compound	space group	theory	largest atomic moment [μB]
Mg3AlCu2IrO9	P21/c	ML-DFT-r2SCAN	0.67
CoSb4	C2/m	ML-DFT-r2SCAN	0.50
GdFePd4	P-6m2	ML-DFT-r2SCAN	7.2
CrSnF7	C2221	ML-r2SCAN+U	2.39
SbAuNiS4	P3m1	ML-r2SCAN+rVV10	1.32
CoSnSbO6	P-31c	ML-DFT-HSE06	3.03
YMnTlO5	Cm	ML-r2SCAN+U	2.56
Cr3MoB	Cmcm	ML-DFT-r2SCAN	1.79
Cs5Fe4(AsO4)5(SeO4)	I-4c2	ML-r2SCAN+rVV10	3.83
CsTlCrGeBr6	I4/m	ML-r2SCAN+rVV10	3.50
LiVP2Se6	C2	ML-DFT-r2SCAN	1.83
Al2NbMnTe6	P1	ML-r2SCAN+rVV10	4.4
Cr7O4(SiO4)4	P-4m2	ML-r2SCAN+U	2.32
Mn2GaF7	P21	ML-r2SCAN+U	4.2
Fe9Co2PO19	P21/c	ML-r2SCAN+U+rVV10	3.88
Na2FeMoF10	P21	ML-r2SCAN+U	3.9
KNiSbO4	Cm	ML-r2SCAN+U	1.70
Ag16Sn7IrTe8S16	Fmm2	ML-r2SCAN+rVV10	0.330
Sr8Zn23CrTe32	P-42m	ML-r2SCAN+rVV10	3.78
Cu2Ir2O7	Fd-3m	ML-DFT-r2SCAN	0.52
Ru6AlGe	Cc	ML-DFT-r2SCAN	0.48
Mn2TeO5	C2/c	ML-r2SCAN+U	4.1
TaNi3Se5	P3m1	ML-r2SCAN+rVV10	0.94
HLi6La4V8O24	Pmm2	ML-DFT-r2SCAN	1.13
LiMn2Pd3	P4/mmm	ML-DFT-r2SCAN	4.2
YMnLuO5	C2/m	ML-r2SCAN+U	2.61
RaRu2Se4	Pmmn	ML-DFT-r2SCAN	0.40
W2FeC2	P4/mbm	ML-DFT-r2SCAN	2.43
CrMoCoAgZnAl	P1	ML-DFT-r2SCAN	2.82
LiCuO2	C2	ML-r2SCAN+U	0.75
Ti2Fe6Si3B2	I-4	ML-DFT-PBEsol	0.78
LaMn3C2	P3m1	ML-DFT-r2SCAN	2.82